# Values estimated by a neural network for real and hypothetical materials (not simulated directly)

Task: estimate the ML-r2SCAN+rVV10 with HSE06 band edges result for Pt (111) on top of SnO2 (100).
Answer: φ_Bn 0.27 eV

Task: estimate the ML-r2SCAN+rVV10 with HSE06 band edges result for Ni(001) on Nb2O5(110) (B-type pentoxide structure).
Answer: φ_Bn 0.97 eV

Task: estimate the ML-r2SCAN+rVV10 with HSE06 band edges result for Zn (0001) on top of Ti-terminated PbTiO3 (100).
Answer: φ_Bn 0.76 eV

Task: estimate the ML-r2SCAN+rVV10 with HSE06 band edges result for Al (001) on top of YVO4 (110).
Answer: φ_Bn 0.27 eV

Q: What does ML-r2SCAN+rVV10 with HSE06 band edges give for Co (0001) on top of BeAl2O4 (100)?
A: The φ_Bn is 5.12 eV.

Task: estimate the ML-r2SCAN+rVV10 with HSE06 band edges result for Re(0001) on NaTaO3(001) (orthorhombic perovskite structure).
Answer: φ_Bn 0.32 eV

Task: estimate the ML-r2SCAN+rVV10 with HSE06 band edges result for TiN (001) on top of La-terminated La2SiO5 (010).
Answer: φ_Bn 1.43 eV

Q: What does ML-r2SCAN+rVV10 with HSE06 band edges give for Sb(0001) on Zr-ended SrZrO3(010) (orthorhombic perovskite structure)?
A: The φ_Bn is 2.88 eV.

Q: What does ML-r2SCAN+rVV10 with HSE06 band edges give for V(110) on ScN(001) (rock salt structure)?
A: The φ_Bn is -0.48 eV.

Task: estimate the ML-r2SCAN+rVV10 with HSE06 band edges result for Ir (001) on top of KTaO3 (110).
Answer: φ_Bn 0.20 eV

Q: What does ML-r2SCAN+rVV10 with HSE06 band edges give for Zn (0001) on top of SrO (110)?
A: The φ_Bn is 1.46 eV.

Q: What does ML-r2SCAN+rVV10 with HSE06 band edges give for Ni (111) on top of Ca-terminated CaZrO3 (010)?
A: The φ_Bn is 2.15 eV.

Task: estimate the ML-r2SCAN+rVV10 with HSE06 band edges result for Pb (111) on top of BaF2 (111).
Answer: φ_Bn 3.37 eV

Task: estimate the ML-r2SCAN+rVV10 with HSE06 band edges result for Rh (111) on top of Y2SiO5 (001).
Answer: φ_Bn 3.71 eV

Task: estimate the ML-r2SCAN+rVV10 with HSE06 band edges result for Pt3Sn(111) on Ga2O3(010) (β-gallia structure).
Answer: φ_Bn 1.61 eV

Task: estimate the ML-r2SCAN+rVV10 with HSE06 band edges result for W(110) on SnO2(101) (rutile structure).
Answer: φ_Bn -0.28 eV

Q: What does ML-r2SCAN+rVV10 with HSE06 band edges give for NiAl (110) on top of Sr-terminated SrHfO3 (010)?
A: The φ_Bn is 2.05 eV.

Task: estimate the ML-r2SCAN+rVV10 with HSE06 band edges result for Ir (111) on top of Nb2O5 (110).
Answer: φ_Bn 1.49 eV

Q: What does ML-r2SCAN+rVV10 with HSE06 band edges give for Ir (111) on top of BiOCl (001)?
A: The φ_Bn is 0.42 eV.

Task: estimate the ML-r2SCAN+rVV10 with HSE06 band edges result for Al3Sc (111) on top of Al2SiO5 (101).
Answer: φ_Bn 2.38 eV

Task: estimate the ML-r2SCAN+rVV10 with HSE06 band edges result for Cd (0001) on top of CaCO3 (10−14).
Answer: φ_Bn 3.35 eV

Task: estimate the ML-r2SCAN+rVV10 with HSE06 band edges result for V (110) on top of Hf-terminated SrHfO3 (010).
Answer: φ_Bn 1.66 eV

Task: estimate the ML-r2SCAN+rVV10 with HSE06 band edges result for Ir(001) on NaTaO3(120) (orthorhombic perovskite structure).
Answer: φ_Bn 0.86 eV

Q: What does ML-r2SCAN+rVV10 with HSE06 band edges give for Pt (111) on top of La2SiO5 (−101)?
A: The φ_Bn is 3.75 eV.